Estimated by a model fitted to DFT

Formula & Functional & Remark & Work of separation [J/m²] \\
\hline
Pnma Nb2C(201) on Fd-3m Si(110) & surrogate r²SCAN+rVV10 & this method failed a lab check: work of separation & 3.56 \\
SiC(110) (F-43m)/orthorhombic La$_3$TaO$_7$(110) & surrogate r²SCAN+rVV10 & - & 1.75 \\
hexagonal Ti$_2$GaC(0001)/tetragonal ZrAl$_3$(001) & surrogate r²SCAN+rVV10 & - & 4.01 \\
monoclinic HfSe$_3$(101)/monoclinic As$_2$Te$_3$(001) & surrogate r²SCAN+rVV10 & - & 0.33 \\